Approximate values from a learned model for known or invented materials (not calculations)

Formula, Space group, System, Functional, Remark, Ionization potential [eV]
BaMn3(PO4)3, Imma, "(121) surface plane, from the bulk band edges", ML-r2SCAN meta-GGA, -, 5.70
Dy2Zn2Fe4S11, I-42m, "(101) surface plane, from the bulk band edges", ML-HSE06 hybrid DFT, 4f levels left out, 6.55
RhTeP, P21/c, "(100) surface plane, from the bulk band edges", ML-r2SCAN meta-GGA, -, 5.03
Zn9MoW2N12, P21, "(100) surface plane, from the bulk band edges", ML-HSE06 hybrid DFT, -, 6.14